Output of a DFT surrogate for possibly hypothetical materials (not simulated directly):

Calculations on the (01-15) surface of Li3Y3SnS8 (space group R-3m) with ML-r²SCAN yield an E_ads(O) from r2SCAN of 1.01 eV.

With ML-r²SCAN, we obtain for a-BaO-TeO₂ (molar ratio 92:8) (remark: a learned potential made the glass) a total dielectric constant (electronic + ionic) of 17.3.

Calculations on ThCdSb2Se4O4 (space group C2) with ML-r²SCAN, quasi-harmonic to first order yield a mean linear thermal expansion coefficient at 300 K from r2SCAN of 10.4 ppm/°C.

With ML-r²SCAN, we obtain for Ba₃BiO₃Cl₃ (space group Pnma) a predicted bandgap energy of 4.40 eV.